Estimates for ideal, clean interfaces

Q: What does ML-r²SCAN+rVV10 give for hexagonal WC(10-11) on top of rhombohedral SmSI(0001) (remark: this method failed a lab check: work of separation)?
A: The work of separation is 0.7 J/m².

Task: estimate the ML-r²SCAN+rVV10 result for I4/mcm Co2B(110) on Fdd2 Y3Ge5(010).
Answer: work of separation 3.3 J/m²

Task: estimate the ML-r²SCAN+rVV10 result for tetragonal YB4(100) on top of orthorhombic Ba2ZnBi2(110) (remark: this method failed a lab check: work of separation).
Answer: work of separation 1.6 J/m²

Q: What does ML-r²SCAN+rVV10 give for CsCl-type ErMg(110) on top of B1 NdTe(100)?
A: The work of separation is 1.4 J/m².

Task: estimate the ML-r²SCAN+rVV10 result for cubic LaMg2(111) on top of cubic TaC(100).
Answer: work of separation 2.1 J/m²

Q: What does ML-r²SCAN+rVV10 give for Im-3m Nb(111) on P-3m1 AgScSe2(0001) (remark: this method failed a lab check: work of separation)?
A: The work of separation is 2.8 J/m².

Task: estimate the ML-r²SCAN+rVV10 result for cubic Fe(110) on top of α-Co2Si(100).
Answer: work of separation 4.6 J/m²

Task: estimate the ML-r²SCAN+rVV10 result for hexagonal Ru(10-10) on top of monoclinic HfSe3(001) (remark: this method failed a lab check: work of separation).
Answer: work of separation 1.9 J/m²

Q: What does ML-r²SCAN+rVV10 give for orthorhombic PtSi(011) on top of trigonal La2O2S(0001) (remark: this method failed a lab check: work of separation)?
A: The work of separation is 1.6 J/m².

Q: What does ML-r²SCAN+rVV10 give for P-3m1 HfS2(0001) on P63/mmc CaIn2P2(0001)?
A: The work of separation is 0.8 J/m².

Q: What does ML-r²SCAN+rVV10 give for MgCu2-type YNi2(111) on top of hexagonal TaB2(10-11)?
A: The work of separation is 3.3 J/m².

Q: What does ML-r²SCAN+rVV10 give for hexagonal PtSn(10-11) on top of tetragonal La2O2Te(103) (remark: this method failed a lab check: work of separation)?
A: The work of separation is 1.2 J/m².

Q: What does ML-r²SCAN+rVV10 give for hexagonal close-packed Os(10-11) on top of cubic Ge(100) (remark: this method failed a lab check: work of separation)?
A: The work of separation is 3.6 J/m².

Q: What does ML-r²SCAN+rVV10 give for F-43m GaN(110) on P63/mmc MoSe2(0001)?
A: The work of separation is 0.4 J/m².

Task: estimate the ML-r²SCAN+rVV10 result for cubic Laves phase YRh2(110) on top of hexagonal AlB2(0001).
Answer: work of separation 4.4 J/m²

Q: What does ML-r²SCAN+rVV10 give for CsCl-type YAg(110) on top of orthorhombic KAuO2(010) (remark: this method failed a lab check: work of separation)?
A: The work of separation is 0.7 J/m².